ML-r²SCAN predicts that the (1 0 0) surface plane of Sn2Ba3GeO8 (P1) has an ionisation energy of 4.60 eV.

ML-r²SCAN+U+rVV10 gives the (11-22) surface plane of MgO (P-6m2) an ionisation energy of 5.06 eV.

ML-r²SCAN gives the (0 1 0) surface plane of K6SiTe2O9 (Pc) an ionisation energy of 3.98 eV.

ML-r²SCAN predicts that the (1 0 0) surface plane of AgP4 (P2_1/c) has an ionisation energy of 4.41 eV.

ML-r²SCAN predicts that the (10-11) surface plane of ScLi3I6 (P31m) has an ionisation energy of 6.38 eV.

ML-r²SCAN gives the (1 2 0) surface plane of In3CrSc2Te3O18 (P-1) an ionisation energy of 5.87 eV.

ML-r²SCAN+rVV10 gives the (01-12) surface plane of Th3Ca2Na2N6 (R-3m) an ionisation energy of 2.73 eV.

ML-r²SCAN predicts that the (100) surface of SiMoO5 (C2/c) has an ionisation energy of 8.20 eV.

ML-r²SCAN gives the (010) surface of Na2Se·5H2O (Cmcm) an ionisation energy of 4.74 eV.

ML-r²SCAN+rVV10 predicts that the (1 0 2) surface plane of MgAg2SiS4 (I-42m) has an ionisation energy of 5.80 eV.

ML-r²SCAN predicts that the (22-1) surface of CsSi (C2/c) has an ionisation energy of 2.09 eV.

ML-r²SCAN predicts that the (10-10) surface plane of BeSiN2 (R32) has an ionisation energy of 5.92 eV.

ML-r²SCAN predicts that the (110) surface of CuF2 (Pbcn) has an ionisation energy of 7.29 eV.

ML-r²SCAN predicts that the (10-11) surface plane of Mg2BaP2 (P-3m1) has an ionisation energy of 3.74 eV.

ML-r²SCAN predicts that the (3 0 -1) surface plane of BaCO3 (C2) has an ionisation energy of 5.17 eV.

ML-r²SCAN+rVV10 gives the (01-12) surface of Sr3Ca3TiS8 (R-3m) an ionisation energy of 4.95 eV.